ML estimates for real and hypothetical materials

When a-Lu2O3-MgO-Al2O3 (34.4 mol% Lu2O3 and 21.9 mol% Al2O3, balance MgO) is calculated with ML-r2SCAN with HSE06's shift (remark: a learned potential made the glass; this method failed a lab check), the predicted optical gap E_opt from Tauc extrapolation is 5.14 eV. We ran ML-r²SCAN on rhombohedral Ti3Ag3S8 (R-3m) (remark: without LO-TO splitting) and found that its highest Γ-point phonon frequency is 376 1/cm.